SrSiB2O6 (P-6m2) by ML-hybrid DFT (HSE06) -> predicted band gap 6.75 eV
CoAgGe4 (P4/mmm) by ML-DFT (r2SCAN) -> plasma frequency 5.16 eV
Cu3Au-type HfIr3, iridium–hafnium anti-site defect pair, charge: 0 by ML-DFT (r2SCAN) -> energy to exchange two nearby atoms 3.50 eV
hexagonal BN (P63mc), silicon-on-boron substitution by ML-DD-RSH-CAM (remark: further charges may be stable) -> transition level above valence band (0/-1) 6.81 eV
LiMgPdSn-type MnFeCoSi, (1 1 0) slab by ML-DFT (r2SCAN) -> work function 4.69 eV
Fe75Co9Hf9B7 metallic glass by ML-DFT (r2SCAN) (remark: a learned potential made the glass; the modulus is about 15% above a fully relaxed glass's) -> Young's modulus 143 GPa
a-CaO-B2O3-Al2O3-MgO (19 mol% B2O3, 17 mol% Al2O3 and 8.2 mol% MgO, balance CaO) by ML-r2SCAN with HSE06's shift (remark: a learned potential made the glass; this method failed a lab check) -> predicted Tauc gap 5.87 eV
orthorhombic zinc iron aluminum oxide (ZnFeAlO4) (Imma), (0 1 1) slab by ML-r2SCAN+U -> surface energy 1.70 J/m2